A fitted model's guesses for real and hypothetical materials

amorphous Ge₀.₀₄As₀.₀₉Sb₀.₀₈Te₀.₇₉; ML-r2SCAN+D3 (remark: a learned potential made the glass); formation energy 0.09 eV/atom
amorphous SiSrOxNy (Si:Sr = 92:8, O:N = 80:20); ML-r2SCAN (remark: a learned potential made the glass); formation energy -2.50 eV/atom
amorphous Ge₀.₃₆Sb₀.₁₃Te₀.₂S₀.₃₁; ML-r2SCAN+D3 (remark: a learned potential made the glass); formation energy -0.07 eV/atom
amorphous SiLaScOxNy (Si:La:Sc = 60:20:20, O:N = 80:20); ML-r2SCAN (remark: a learned potential made the glass); formation energy -2.84 eV/atom
amorphous Ga₀.₁₇Ge₀.₀₈As₀.₂₅Se₀.₅; ML-r2SCAN+D3 (remark: a learned potential made the glass); formation energy -0.25 eV/atom
amorphous Al60Si21Sc15Sr4 oxide; ML-r2SCAN (remark: a learned potential made the glass); formation energy -3.18 eV/atom
amorphous Ta61Si39 oxynitride with 8% N; ML-r2SCAN (remark: a learned potential made the glass); formation energy -2.75 eV/atom
amorphous Si₀.₇₇Al₀.₁₆Ta₀.₀₇O₁.₉₅₅; ML-r2SCAN (remark: a learned potential made the glass); formation energy -2.93 eV/atom
amorphous MgSiOxNy (Mg:Si = 65:35, O:N = 61:39); ML-r2SCAN (remark: a learned potential made the glass); formation energy -2.14 eV/atom
amorphous Ge₀.₅₇Si₀.₄₃; ML-r2SCAN+D3 (remark: a learned potential made the glass); formation energy -0.33 eV/atom
amorphous Ga₀.₁₅Al₀.₀₈Te₀.₀₈S₀.₆₉; ML-r2SCAN+D3 (remark: a learned potential made the glass); formation energy -0.41 eV/atom
amorphous Si₀.₀₉Sb₀.₀₄Se₀.₈₇; ML-r2SCAN+D3 (remark: a learned potential made the glass); formation energy -0.05 eV/atom